Rough figures, taken from calculations and perturbed at random.

Approximate dielectric-dependent hybrid + spin-orbit coupling valence band offset E<sub>v</sub>(β-Al<sub>0.25</sub>Ga<sub>1.75</sub>O<sub>3</sub>) − E<sub>v</sub>(β-Al<sub>1.5</sub>In<sub>0.5</sub>O<sub>3</sub>) for a β-Ga<sub>1.75</sub>Al<sub>0.25</sub>O<sub>3</sub>/β-In<sub>0.5</sub>Al<sub>1.5</sub>O<sub>3</sub> heterostructure on β-Al<sub>0.25</sub>Ga<sub>1.75</sub>O<sub>3</sub>(−201) (remark: this method failed a lab check: barrier for holes): about 0.10 eV.
With approximate r2SCAN (VASP, relaxed), the electron Schottky barrier shift Δφ<sub>Bn</sub> for the Si<sub>0.5</sub>Ge<sub>0.5</sub>/amorphous Ti<sub>0.33</sub>(Si,Ge)0.67 interface (sample 2) with Ga in place of Si at site 1 of layer 2 (neighboring atoms: 2 Ge and 2 Si) is about 0.27 eV.
Estimated E<sub>seg</sub> (relative to bulk GaN) for Cd substituting for Ga or In at the In<sub>0.25</sub>Ga<sub>0.75</sub>N/GaN(0001) interface (at a coverage of 2.85 × 10¹⁴ atoms cm⁻²) (remark: a nearly equal site gives another shift) (approximate HSE06): -0.21 eV.
For germanium incorporated on the aluminum sublattice paired with lanthanum incorporated on the aluminum sublattice in α-Al<sub>2</sub>O<sub>3</sub> (R-3c), we find the approximate r2SCAN trap level E<sub>t</sub> − E<sub>v</sub> (+/-) to be about 4.90 eV.
The short answer is that the approximate r2SCAN E(Si site, 6th atomic layer of Si<sub>0.75</sub>Ge<sub>0.25</sub>) − E(main interface site) for Tl in place of Ge or Si at the interface of Si on Si0.75Ge0.25(001) (1.66×10¹⁴ per cm²) (remark: the alloy is an ordered stand-in) is -0.09 eV.
We consider Be on C's site next to a vacancy of C in C (Fd-3m), for which the approximate r2SCAN E<sub>b</sub> (> 0 is attractive) for (Be<sub>C</sub>-V<sub>C</sub>)<sup>+</sup> from Be<sub>C</sub><sup>0</sup> + V<sub>C</sub><sup>+</sup> is about 4.23 eV.
Note that the approximate r2SCAN E<sub>b</sub> (> 0 is attractive) for (Hf<sub>Al</sub>-Y<sub>Al</sub>)<sup>+</sup> from Hf<sub>Al</sub><sup>+</sup> + Y<sub>Al</sub><sup>0</sup> for hafnium incorporated on the aluminum sublattice paired with yttrium incorporated on the aluminum sublattice in wurtzite AlN is about -0.09 eV.
The trap depth E<sub>c</sub> − E<sub>t</sub> (+/0) that approximate HSE06 assigns to carbon incorporated on the oxygen sublattice paired with carbon incorporated on the oxygen sublattice in ferroelectric orthorhombic HfO<sub>2</sub> (remark: a level of C_O–C_O may be missing) is about 2.83 eV.
Result for an InSb<sub>0.5</sub>P<sub>0.5</sub>/GaSb heterostructure on GaSb(001), approximate HSE06 + spin-orbit coupling level, valence band offset E<sub>v</sub>(InP<sub>0.5</sub>Sb<sub>0.5</sub>) − E<sub>v</sub>(GaSb): about -0.1 eV.
The valence band offset E<sub>v</sub>(In<sub>0.25</sub>Ga<sub>0.75</sub>As) − E<sub>v</sub>(GaAs) for the In<sub>0.25</sub>Ga<sub>0.75</sub>As-on-GaAs(001) heterointerface, according to approximate HSE06, is about 0.02 eV.
The approximate LDA (VASP, on a learned potential's structure, spin orbit: True) prediction for the segregation energy per point defect of a Σ11(113) grain boundary in Ir with N in hole 1, in a 2-fold cell is 0.12 eV.
Within the approximate r2SCAN approximation, the partitioning energy (bulk Si minus bulk Si<sub>0.75</sub>Ge<sub>0.25</sub>) for tellurium occupying germanium or silicon sites at the interface of silicon grown on (001)-oriented Si<sub>0.75</sub>Ge<sub>0.25</sub> (at a coverage of 1.66 × 10¹⁴ atoms cm⁻²) (remark: the alloy is an ordered stand-in) takes the value -0.1 eV.
[approximate HSE06] The 3D migration barrier for bromine hopping between interstitial positions in zinc blende GaSb (singly negative) (remark: In r2SCAN, at the highest saddle, a mostly filled level lies 0.26 eV above the host's conduction edge, so with that method's gap the defect may not hold this charge there) is 0.49 eV.
Approximate HSE06 puts the E<sub>b</sub> (> 0 is attractive) for Fermi level in the middle of the gap for magnesium incorporated on the aluminum sublattice paired with a lanthanum-site vacancy in rhombohedral perovskite LaAlO<sub>3</sub> at about -0.8 eV.
Method: approximate HSE06; property: metastable trap depth E<sub>c</sub> − E<sub>t</sub> (+/0); structure: aluminum incorporated on the zinc sublattice paired with a gallium-site vacancy in InGaZnO<sub>4</sub> (P2/m, chemically ordered alloy) (remark: the host may rearrange around Al_Zn–v_Ga(+1); Al_Zn–v_Ga can rearrange into a lower defect); value: 1.11 eV.
